Properties predicted by machine learning for known or invented materials.

With ML-r2SCAN meta-GGA, we obtain for Y2Sc2SbAuC2 (No. 156) a reflectance (633 nm) of 48.1 %. With ML-r2SCAN meta-GGA, we obtain for Au2Rh2IrCuTi2 (No. 216) a reflectance (633 nm) of 52.5 %. Calculations on InMnMgCa (No. 36) with ML-r2SCAN meta-GGA yield a reflectance (633 nm) of 60.6 %. Calculations on Sc4As2SeS (No. 10) with ML-r2SCAN meta-GGA yield a reflectance (633 nm) of 23.9 %. With ML-r2SCAN meta-GGA, we obtain for AgCu15Sc3CaN2 (No. 107) a reflectance (633 nm) of 55.0 %. With ML-r2SCAN meta-GGA, we obtain for HoAgTe (P-62m) a reflectance (633 nm) of 36.8 %. Calculations on CuPt2Si (No. 63) with ML-r2SCAN meta-GGA yield a reflectance (633 nm) of 54.2 %. Calculations on Ca2PdAg3Ge4 (P-4m2) with ML-r2SCAN meta-GGA yield a reflectance (633 nm) of 72.6 %. With ML-r2SCAN meta-GGA, we obtain for Au4ScZr3 (No. 63) a reflectance (633 nm) of 53.9 %. With ML-r2SCAN meta-GGA, we obtain for Au8Cu2Ca (No. 12) a reflectance (633 nm) of 71.5 %. Calculations on ScZn2N (No. 63) with ML-r2SCAN meta-GGA yield a reflectance (633 nm) of 48.8 %. With ML-r²SCAN+rVV10, we obtain for Fr2Y2TaSeS5 (R-3m) a reflectance (633 nm) of 16.3 %. Calculations on ScTi3Ir4 (Pmmm) with ML-r2SCAN meta-GGA yield a reflectance (633 nm) of 52.4 %. With ML-r2SCAN meta-GGA, we obtain for La8Si5As (I-4) a reflectance (633 nm) of 44.2 %. With ML-r2SCAN meta-GGA, we obtain for Ca8ZnAl2 (P-3) a reflectance (633 nm) of 62.0 %. Calculations on LaZr2Ir2 (I4/mmm) with ML-r2SCAN meta-GGA yield a reflectance (633 nm) of 50.6 %. With ML-r2SCAN meta-GGA, we obtain for ScMg2La5 (I4/mmm) a reflectance (633 nm) of 69.3 %. With ML-r2SCAN meta-GGA, we obtain for Au6Pd5Ag2Nd (No. 216) a reflectance (633 nm) of 57.0 %. Calculations on TaNiCoPd (Pmmm) with ML-r2SCAN meta-GGA yield a reflectance (633 nm) of 63.6 %. With ML-r2SCAN meta-GGA, we obtain for ReCo8 (No. 139) a reflectance (633 nm) of 63.8 %. Calculations on SrCo2B2N (I4/mmm) with ML-r2SCAN meta-GGA yield a reflectance (633 nm) of 51.8 %. With ML-r2SCAN meta-GGA, we obtain for MnCs3Ge2 (No. 38) a reflectance (633 nm) of 32.5 %. With ML-r2SCAN meta-GGA, we obtain for AgCuLa2 (No. 26) a reflectance (633 nm) of 63.1 %. With ML-r2SCAN meta-GGA, we obtain for Nb4TiLa (No. 10) a reflectance (633 nm) of 64.2 %.